formula  space group  case  method  remark  result
Ag2HgCuF8  F222  -  ML-r2SCAN  -  hole effective mass m_p* 9.0 m_0
Rb3VTeSe3  Pnma  (100) surface  ML-r2SCAN  -  surface energy σ 0.19 J m⁻²
Ca4As2O  I4/mmm, No. 139  (As_Ca + Ca_As) defect complex, charge: 0  ML-r2SCAN+rVV10  -  site-exchange energy for two neighboring atoms 7.33 eV
a-Al17C17N11H55 (at.%, density 1.856 g/cm³)  -  -  ML-r2SCAN  a learned potential made the glass  static relative permittivity ε_r 5.49